Th6SbC4 (C2/m)
functional: ML-HSE
predicted band gap: 0.00 eV

amorphous In48Zn26Si19Hf7 oxide
functional: ML-r²SCAN with HSE06's shift
remark: a learned potential made the glass; this method failed a lab check
predicted Tauc optical gap: 2.87 eV

hexagonal Dy4RuMg (P63/mmc, hexagonal)
functional: ML-r²SCAN
remark: 4f levels left out
predicted band gap: 0.00 eV

cubic Gd (gadolinium metal) (Fm-3m, cubic), isolated Ni solute atom
functional: ML-r²SCAN
E_sol relative to the pure solute element: 0.33 eV

monoclinic Ba3SrIr2O9 (C2/c, monoclinic), (001) surface
functional: ML-r²SCAN
workfunction: 2.27 eV

rhombohedral RbNbO3 (rubidium niobate) (R3c, rhombohedral), V_Rb, in the growth environment that most promotes this defect
functional: ML-r²SCAN with HSE06 band edges
remark: further charges may be stable
formation energy ΔE_f with the Fermi level at the center of the bandgap: 0.62 eV

orthorhombic CaZnO2 (Pna21, orthorhombic), Pm_Zn
functional: ML-r²SCAN with HSE06 band edges
remark: further charges may be stable; 4f levels left out
trap level E_t − E_v (1+/0): 3.75 eV

rhombohedral Cu4SbW (R-3m, rhombohedral)
functional: ML-r²SCAN
plasma frequency: 4.71 eV

rhombohedral Gd5CN4 (R-3m, rhombohedral), (10-110) surface
functional: ML-RPBE
ΔE_ads(CO) at the RPBE level: -1.79 eV

bilayer WLi2S4
functional: ML-r²SCAN+rVV10
remark: this method failed a lab check
work of separation W_sep: 0.183 J m-2

crystalline WC on amorphous HfSiO4
functional: ML-r²SCAN
remark: a learned potential made the glass
unrelaxed W_sep: 0.84 J m-2

In0.4375Ga0.5625P/In0.125Al0.3125Ga0.5625As0.5625Sb0.4375 on GaAs(110)
functional: ML-HSE06 + spin-orbit coupling
remark: this method failed a lab check
valence band offset of the first layer with respect to the second layer: -1.00 eV

ML ZrSe2/Sb(0001)
functional: ML-r²SCAN+rVV10
unrelaxed work of adhesion: 0.27 J m-2

amorphous 44.9P2O5-40.6MgO-14.5SiO2 (mol%)
functional: ML-r²SCAN with HSE06's shift
remark: a learned potential made the glass; this method failed a lab check
predicted Tauc optical gap: 7.35 eV

monoclinic Cu5Au6Al (P2/m, monoclinic)
functional: ML-r²SCAN
plasma frequency: 7.60 eV

Ta2B(101)/Y(0001) interface
functional: ML-r²SCAN+rVV10
remark: this method failed a lab check
W_sep: 3.39 J m-2

CaNb2O4(010) (Pbcm)/CuAlS2(101) (I-42d) interface
functional: ML-r²SCAN+rVV10
remark: this method failed a lab check
W_sep: 0.88 J m-2

cubic Rh4Be3 (P-43m, cubic)
functional: ML-r²SCAN
ΔE_f: -0.44 eV atom⁻¹

Sr0.5Pb0.5Sn0.75Ti0.25O3/YGaO3 heterostructure on SrTiO3(001)
functional: an ML model of a dielectric-dependent hybrid + spin-orbit coupling
remark: this method failed a lab check
conduction band offset of the second layer with respect to the first layer: 1.20 eV

tetragonal Sn2GeF12 (I41/a, tetragonal)
functional: ML-r²SCAN and r²SCAN+rVV10
ε_inf: 2.32

triclinic Sr2MnSiAs3 (P-1, triclinic)
functional: ML-HSE
predicted band gap: 0.75 eV

SiO2/HfO2 (amorphous, dipole layer: Ta oxide)
functional: ML-r²SCAN
remark: a learned potential made the glass; this method failed a lab check; the HfO2 is largely crystalline
threshold voltage shift ΔV_th: -0.220 V

P63/mmc GaS(0001) on P63mc AlN(10-10)
functional: ML-r²SCAN+rVV10 with HSE06 band edges
valence band offset of the film with respect to the substrate: 0.46 eV

triclinic BiCuW2O8 (P-1, triclinic), (101) surface, from the bulk band edges
functional: ML-r²SCAN
ionisation energy: 5.44 eV

orthorhombic Sc5ZrPd6 (Immm, orthorhombic), neutral V_Zr, in the zirconium-rich limit
functional: ML-r²SCAN
defect formation energy: 1.38 eV

orthorhombic K2MgCdSe2Cl2 (Pnma, orthorhombic), (101) surface
functional: ML-r²SCAN
ionisation energy: 4.93 eV

Sc2Nb2Pt (I4/mmm)
functional: ML-r²SCAN+rVV10
G: 49 GPa

Al with Tc in solid solution (900 K)
functional: ML-r²SCAN
free energy change per solute atom on segregation from the bulk to grain boundaries: -0.27 eV

orthorhombic Fe2Ir (Cmcm, orthorhombic), (131) surface
functional: an ML model of the study of adsorption in HSE06 (starting from r²SCAN's structures)
hybrid-DFT (HSE06) adsorption energy for *S: -2.20 eV

C49-TiSi2–GaSb(100) interface
functional: ML-r²SCAN
γ_int: 1.06 J m-2

LuVInCu3O7 (Cm), (201) surface, from the bulk band edges
functional: ML-HSE
ionisation energy: 6.01 eV

4H-SiC covered by a-Ba0.6Sc0.4O1.2
functional: ML-r²SCAN with hybrid band edges
remark: a learned potential made the glass; this method failed a lab check
conduction band offset of the insulator with respect to the semiconductor: 0.08 eV